These calculated values have been blurred a little, so none is exact

Task: estimate the approximate HSE06 result for substitutional La on the Zr site paired with Y occupying one Hf site at nearest-neighbour distance in HfZrO4 (Pc) (an ordered alloy).
Answer: transition level above valence band (0/-2) 1.39 eV

Task: estimate the approximate HSE06 result for Al on Hf's site next to Sn on Hf's site in monoclinic HfO2 (P21/c) (remark: the host may rearrange around Al_Hf–Sn_Hf(+1)).
Answer: thermodynamic charge transition level (+1/0) from the valence band 0.43 eV